Estimated by a model fitted to DFT

* Pm-3n Nb3Ge(111) on Fm-3m Co(110): estimated r²SCAN+rVV10 work of separation (WoS) 4.44 J m⁻²
* I4/mmm Pt2Si(112) on Pmmn Cu3Sn(001): estimated r²SCAN+rVV10 work of separation (WoS) 2.18 J m⁻²
* tetragonal Co2B (101) on a trigonal BaMg2Sb2 (0001) substrate: estimated r²SCAN+rVV10 (remark: this method failed a lab check: work of separation) work of separation (WoS) 1.69 J m⁻²
* cubic ZnTe (110) on a tetragonal BaTiO3 (210) substrate: estimated r²SCAN+rVV10 work of separation (WoS) 0.75 J m⁻²